# Surrogate-model predictions

| crystal | symmetry | system | functional | result |
|---|---|---|---|---|
| Cu4Se3 | P63/m | (10-10) surface | ML-r²SCAN | DFT-r2SCAN adsorption energy of atomic oxygen 1.93 eV |
| intermetallic Ca2Pd5Au12 | R-3m | (01-12) facet | an ML model of the study of adsorption in HSE06 (starting from r2SCAN's structures) | ΔE_H* (HSE06) -0.42 eV |
| Y2ZnGe (yttrium zinc germanide) | P21/m | (012) facet | ML-RPBE | RPBE adsorption energy of CO -1.27 eV |
| BS | P63/mmc | (10-10) surface | an ML model of the study of adsorption in HSE06+D4 (starting from r2SCAN's structures) | energy of adsorption of hydrogen from D4-corrected HSE06 0.42 eV |
| Ca3Zn4Sb4 (calcium zinc antimonide) | Immm | (001) facet | ML-r²SCAN | ΔE_OH* (r2SCAN) -1.43 eV |
| Ba4Mn2Ti2O11 | P42/mmc | (101) surface | ML-RPBE | RPBE adsorption energy of OH -0.17 eV |
| CoCu9Ge2 (cobalt copper germanide) | P4/mmm | (115) facet | ML-RPBE | energy of hydrogen adsorption with the revised Perdew–Burke–Ernzerhof (RPBE) functional -0.30 eV |
| Zr2AgN (zirconium silver nitride) | P63/mmc | (0001) facet | an ML model of the study of adsorption in HSE06+D4 (starting from r2SCAN's structures) | energy of adsorption of sulfur from D4-corrected HSE06 -3.88 eV |
| Si4BN2 | Fmm2 | (100) facet | an ML model of the study of adsorption in HSE06 (starting from r2SCAN's structures) | ΔE_H* (HSE06) -0.91 eV |
| Ti7PtO16 (titanium platinum oxide) | Immm | (010) facet | ML-RPBE | energy of hydrogen adsorption with the revised Perdew–Burke–Ernzerhof (RPBE) functional -0.81 eV |
| ZnCo5Ge3 | P63/mcm | (0001) surface | an ML model of the study of adsorption in HSE06 (starting from r2SCAN's structures) | ΔE_ads(CH3) at the HSE06 level 0.61 eV |
| intermetallic RhPt9Ga2 | P4/mmm | (102) facet | ML-r²SCAN | DFT-r2SCAN adsorption energy of atomic hydrogen -0.66 eV |
| intermetallic BaAg6Sn2 | P4/mmm | (001) facet | an ML model of the study of adsorption in HSE06+D4 (starting from r2SCAN's structures) | CO adsorption energy (HSE06+D4) -0.54 eV |
| Sr8Rh2N (strontium rhodium nitride) | C2/m | (201) facet | ML-RPBE | energy of oxygen adsorption with the revised Perdew–Burke–Ernzerhof (RPBE) functional -2.05 eV |
| ordered GaAs0.25P0.75 | I-42m | (102) facet | ML-BEEF-vdW, on RPBE's structures | CO adsorption energy (BEEF-vdW) -0.33 eV |
| ordered Ga0.75Al0.25 | Cm | (11-1) facet | an ML model of the study of adsorption in HSE06+D4 (starting from r2SCAN's structures) | OH adsorption energy (HSE06+D4) -0.77 eV |
| Cu2HgGeSeS3 | Cm | (010) facet | an ML model of the study of adsorption in HSE06 (starting from r2SCAN+rVV10's structures) | ΔE_H* (HSE06) 0.46 eV |
| intermetallic Mg3Sn5 | I4/mmm | (101) facet | ML-RPBE | energy of oxygen adsorption with the revised Perdew–Burke–Ernzerhof (RPBE) functional -0.59 eV |
| NbFe14Ge (niobium iron germanide) | P-31c | (11-24) facet | an ML model of the study of adsorption in HSE06 (starting from r2SCAN's structures) | ΔE_H* (HSE06) -0.88 eV |
| ZnSnAs2 (zinc tin arsenide) | I-42d | (001) facet | ML-RPBE | RPBE adsorption energy of CO -0.18 eV |
| Hf2Al2C (hafnium aluminum carbide) | P-3m1 | (0001) facet | an ML model of the study of adsorption in HSE06+D4 (starting from r2SCAN's structures) | energy of adsorption of hydrogen from D4-corrected HSE06 -0.43 eV |
| BiPd3S4 (bismuth palladium sulfide) | Pm-3n | (211) facet | an ML model of the study of adsorption in HSE06+D4 (starting from r2SCAN's structures) | energy of adsorption of sulfur from D4-corrected HSE06 -0.13 eV |
| Heusler Co2MnGe | - | (110) facet | an ML model of the study of adsorption in HSE06 (starting from r2SCAN's structures) | ΔE_H* (HSE06) -1.03 eV |
| HoFe2SiC | Cmcm | (110) facet | ML-RPBE | RPBE adsorption energy of OH -1.69 eV |
| Sr2Fe2O7 (strontium iron oxide) | Fd-3m | (110) facet | ML-BEEF-vdW, on RPBE's structures | H adsorption energy (BEEF-vdW) -1.83 eV |
| VSbO4 | P2/c | (010) surface | ML-RPBE | energy of hydrogen adsorption with the revised Perdew–Burke–Ernzerhof (RPBE) functional -0.26 eV |
| Sc2Ti2Sn2O (scandium titanium tin oxide) | P4/mmm | (101) facet | ML-RPBE | energy of chlorine adsorption with the revised Perdew–Burke–Ernzerhof (RPBE) functional -2.50 eV |
| intermetallic AlPd3Be4 | P21/m | (012) facet | ML-RPBE | energy of nitrogen adsorption with the revised Perdew–Burke–Ernzerhof (RPBE) functional -0.82 eV |
| intermetallic MnFe4Ga | P-6 | (10-11) facet | an ML model of the study of adsorption in HSE06 (starting from r2SCAN+rVV10's structures) | ΔE_O* (HSE06) -0.95 eV |
| intermetallic Pr2AlSn2Au | R-3 | (5-4-13) facet | ML-BEEF-vdW, on RPBE's structures | H adsorption energy (BEEF-vdW) -0.34 eV |
| W7N (tungsten nitride) | I4/m | (100) facet | ML-RPBE | RPBE adsorption energy of OH -1.10 eV |
| Ni4GeSb12 | Im-3 | (110) facet | ML-r²SCAN | DFT-r2SCAN adsorption energy of atomic sulfur -0.48 eV |